Surrogate-model predictions

Calculations on LaCd(100) [Pm$\bar{3}$m] with a Na(100) [Im$\bar{3}$m] overlayer with surrogate r²SCAN+rVV10 yield a work of separation of 0.79 J/m².
With surrogate r²SCAN+rVV10, we obtain for InAs(111)A [F$\bar{4}$3m] with a CdSe(111)A [F$\bar{4}$3m] overlayer a work of separation of 0.83 J/m².
Calculations on Mo(111) [Im$\bar{3}$m] with a MnAs(10$\bar{1}$0) [P6$_3$/mmc] overlayer with surrogate r²SCAN+rVV10 yield a work of separation of 2.95 J/m².
Calculations on LaAsTe(001) [Pnma] with an AgAlS$_2$(110) [I$\bar{4}$2d] overlayer with surrogate r²SCAN+rVV10 yield a work of separation of 0.77 J/m².
With surrogate r²SCAN+rVV10, we obtain for SrSn$_2$As$_2$(0001) [R$\bar{3}$m] with a TiN(100) [Fm$\bar{3}$m] overlayer a work of separation of 0.55 J/m².
Calculations on Sr(111) in contact with N-terminated Ta$_2$N(11$\bar{2}$1) with surrogate r²SCAN+rVV10 (remark: this method has passed no lab check, and failed one on pairs that react) yield a work of separation of 1.64 J/m².
Calculations on C(0001) [P6$_3$/mmc] with a SrAg$_5$(10$\bar{1}$0) [P6/mmm] overlayer with surrogate r²SCAN+rVV10 yield a work of separation of 0.63 J/m².
With surrogate r²SCAN+rVV10, we obtain for R-3m YOF(0001) on I-42d MgGeP2(110) a work of separation of 0.42 J/m².
Calculations on P42/mnm CoF2(101) on Fm-3m CrN(100) with surrogate r²SCAN+rVV10 yield a work of separation of 1.69 J/m².
With surrogate r²SCAN+rVV10, we obtain for As$_2$SO$_6$(001) [P2$_1$2$_1$2] with a Ni$_3$N(10$\bar{1}$1) [P6$_3$22] overlayer (remark: this method failed a lab check: work of separation) a work of separation of 1.31 J/m².
With surrogate r²SCAN+rVV10, we obtain for LaBi(100) [Fm$\bar{3}$m] with a Hf$_2$Si(001) [I4/mcm] overlayer a work of separation of 2.16 J/m².
Calculations on InGa$_3$N$_4$(010) [Cm] [wurtzite (11-20)] with a TaIr$_3$(100) [Pm$\bar{3}$m] overlayer with surrogate r²SCAN+rVV10 (remark: this method failed a lab check: work of separation) yield a work of separation of 4.52 J/m².
Calculations on Pt$_2$Si(101) [I4/mmm] with a Ta$_2$C(10$\bar{1}$0) [P$\bar{3}$m1] overlayer with surrogate r²SCAN+rVV10 yield a work of separation of 4.47 J/m².
Calculations on Ba$_3$P$_2$O$_8$(0001) [R$\bar{3}$m] with a NdS(100) [Fm$\bar{3}$m] overlayer with surrogate r²SCAN+rVV10 (remark: this method failed a lab check: work of separation) yield a work of separation of 0.5 J/m².
With surrogate r²SCAN+rVV10, we obtain for P6/mmm BaAg5(10-10) on P-3m1 La2O3(0001) (remark: this method failed a lab check: work of separation) a work of separation of 0.75 J/m².
With surrogate r²SCAN+rVV10, we obtain for AgInSe$_2$(103) [I$\bar{4}$2d] with a Mg(10$\bar{1}$1) [P6$_3$/mmc] overlayer (remark: this method failed a lab check: work of separation) a work of separation of 1.37 J/m².
With surrogate r²SCAN+rVV10, we obtain for Fm-3m ThGe(100) on Pmn21 WTe2(001) a work of separation of 0.75 J/m².
With surrogate r²SCAN+rVV10, we obtain for SrAgP(10$\bar{1}$4) [P6$_3$/mmc] with a WSi$_2$(001) [I4/mmm] overlayer (remark: this method failed a lab check: work of separation) a work of separation of 1.66 J/m².
With surrogate r²SCAN+rVV10, we obtain for Ba$_2$ZrS$_4$(001) [I4/mmm] with a Hf$_3$Ge$_2$(100) [P4/mbm] overlayer (remark: this method failed a lab check: work of separation) a work of separation of 1.66 J/m².
Calculations on TaAs(101) [I4$_1$md] with a Pt(100) [Fm$\bar{3}$m] overlayer with surrogate r²SCAN+rVV10 yield a work of separation of 4.52 J/m².
With surrogate r²SCAN+rVV10, we obtain for LaCu$_2$(10$\bar{1}$1) [P6/mmm] with a Pt(100) [Fm$\bar{3}$m] overlayer a work of separation of 4.36 J/m².
Calculations on CdP$_2$(100) [Pna2$_1$] with a CuSe$_2$(010) [Pnnm] overlayer with surrogate r²SCAN+rVV10 (remark: this method failed a lab check: work of separation) yield a work of separation of 0.67 J/m².
With surrogate r²SCAN+rVV10, we obtain for CaCO$_3$(10$\bar{1}$4) [R$\bar{3}$c] with a SrPd$_2$(111) [Fd$\bar{3}$m] overlayer (remark: this method failed a lab check: work of separation) a work of separation of 0.75 J/m².
With surrogate r²SCAN+rVV10, we obtain for TbHg(111) [Pm$\bar{3}$m] with a Mg(0001) [P6$_3$/mmc] overlayer a work of separation of 1.57 J/m².
With surrogate r²SCAN+rVV10, we obtain for P-3m1 SnSe2(0001) on C2/c PrNbO4(22-1) a work of separation of 0.48 J/m².
Calculations on Sb(0001) on LiF(110) (rock salt structure) with surrogate r²SCAN+rVV10 (remark: this method failed a lab check: a work of adhesion's change between two substrates) yield a work of separation of 0.23 J/m².
With surrogate r²SCAN+rVV10, we obtain for LiI(100) [Fm$\bar{3}$m] with an YNi$_2$(111) [Fd$\bar{3}$m] overlayer (remark: this method failed a lab check: work of separation) a work of separation of 0.95 J/m².
With surrogate r²SCAN+rVV10, we obtain for Na$_2$HgO$_2$(001) [I4/mmm] with a TaP(101) [I4$_1$md] overlayer (remark: this method failed a lab check: work of separation) a work of separation of 1.2 J/m².
With surrogate r²SCAN+rVV10, we obtain for I4/mmm SrGa4(112) on R-3c LaCuO3(01-12) a work of separation of 3.48 J/m².
Calculations on I4/mcm Co2B(101) on P4/nmm InBi(001) with surrogate r²SCAN+rVV10 yield a work of separation of 1.9 J/m².
Calculations on YSi$_2$(103) [I4$_1$/amd] with a Hf$_2$Ge(112) [I4/mcm] overlayer with surrogate r²SCAN+rVV10 yield a work of separation of 2.71 J/m².
Calculations on TaC(100) [Fm$\bar{3}$m] with a VIr$_3$(110) [Pm$\bar{3}$m] overlayer with surrogate r²SCAN+rVV10 yield a work of separation of 3.6 J/m².